Surrogate-model predictions for materials that may not exist:

| Compound | Method | Remark | Mass density ρm [g/cm^3] |
|---|---|---|---|
| a-Al₁₇.₄P₁₆.₁O₆₆.₄ | ML-r²SCAN+rVV10 | a learned potential made the glass | 2.59 |
| a-Sn₂₄.₇In₅.₈Si₃.₈O₆₅.₇ | ML-r²SCAN+rVV10 | a learned potential made the glass | 6.19 |
| amorphous tantalum-copper-nickel alloy (67 at.% Ta, 23 at.% Cu and 10 at.% Ni) | ML-r²SCAN | a learned potential made the glass | 14.77 |
| amorphous Ta50Ba50 oxide | ML-r²SCAN+rVV10 | a learned potential made the glass | 6.57 |